Wherever a method is named below, the value is a machine-learned estimate of what it would give, not a calculation or measurement. Some random noise has been added.

According to ML-r2SCAN meta-GGA, the dopant segregation energy for the fluorine interstitial where CoSi2 meets Ge(001) (remark: an idealized interface) equals about -2.02 eV.
The ML-r2SCAN meta-GGA best-site segregation energy for nitrogen at a site normally held by Ge where CuZn meets Ge(001) (remark: an idealized interface) is about -1.38 eV.
With ML-HSE06 hybrid DFT, the pair binding energy for neutral defects (positive if bound) for Sn on Si's site next to Ta on Si's site in diamond cubic Si (Fd-3m) is 1.08 eV.
As for substitutional aluminum at the interface between ScNi2Ga (relaxed from COD 1523490) and Si(110) (remark: an idealized interface), the segregation energy (energy change on moving the dopant from inside the semiconductor to its most stable interface site) with ML-r2SCAN meta-GGA comes out at about -1.4 eV.
As for a substitutional vanadium impurity at the In site next to a substitutional Ag impurity at the In site in CuAu-I ordered In0.5Ga0.5As (alloy in an ordered configuration), the pair binding energy (energy cost of separating the pair) for neutral defects with ML-HSE06 hybrid DFT comes out at 0.9 eV.
If ML-HSE06 hybrid DFT is used for a dopant-vacancy complex of composition S4V in Ge, the resulting total complex binding energy (summed formation energies of the neutral constituents minus that of the neutral cluster) is 8.4 eV.
Our ML-HSE06 hybrid DFT estimate of the interstitial detachment energy (cost of moving the added interstitial far from the cluster, all species neutral) for a vacant site bordered by three In in substitutional positions in diamond cubic elemental silicon (Fd-3m) after capturing an interstitial scandium atom is about 1.8 eV.
Method: ML-r2SCAN meta-GGA; property: segregation energy; structure: one titanium atom in an interstitial position sitting between the a-In0.9P0.1O1.6 film and the Si(001) surface (remark: an idealized interface; a learned potential made the glass); value: -1.82 eV.
For diamond-cubic Ge (Fd-3m) containing an interstitial hydrogen atom attached to a vacancy decorated with one C on adjacent substitutional sites (remark: all defects neutral), the interstitial trapping energy at the ML-HSE06 hybrid DFT level of theory is 3.1 eV.
Entry for interstitial Pd next to interstitial Pt in rhombohedral LaAlO3 (R-3c): ML-HSE06 hybrid DFT binding energy (positive if they attract) (between neutral defects) = about 1.2 eV.
As for boron at an interstitial site where V3Pd (relaxed from COD 1523039) meets Si(111) (remark: an idealized interface), the segregation energy per dopant atom with ML-r2SCAN meta-GGA comes out at -3.2 eV.
The predicted relaxed work of separation for TiN(001) on Ru-terminated RuSi(111) with 0.50 ML of chlorine trapped beneath the film (remark: this method has passed no lab check, and failed one on pairs that react), using ML-r²SCAN+rVV10, is 1.61 J/m².
The ML-HSE06 hybrid DFT data give the binding energy Eb (positive if bound) for neutral pair from neutral constituents for the complex formed by Pd incorporated on the Ge sublattice and the Ni interstitial in zinc-blende SiGe (ordered alloy) as about 1.75 eV.
If ML-r²SCAN+rVV10 is used for the W(110)/AlF3(01-12) interface with 2.8e14 silicon atoms per square centimetre (remark: this method failed a lab check: a work of adhesion's change between two substrates), the resulting work of separation (relaxed separated slabs minus the joined interface, per unit area, with the impurity on its preferred side) is about 0.5 J/m².
For the binding energy (positive if they attract) (between neutral defects) of H_{i}–Pt_{i} in beta-Ga2O3, ML-HSE06 hybrid DFT yields 1.10 eV.
According to ML-HSE06 hybrid DFT, the complex binding energy (positive means attraction) for neutral pair from neutral constituents for Cd on B's site next to interstitial vanadium in BN (F-43m) equals 4.72 eV.
The entry for aluminum occupying one Si site at an interface site in the NbGe2/Si(001) stack (remark: an idealized interface) records the ML-r2SCAN meta-GGA interface segregation energy (lowest-energy interface site minus semiconductor bulk site) as about -1.0 eV.
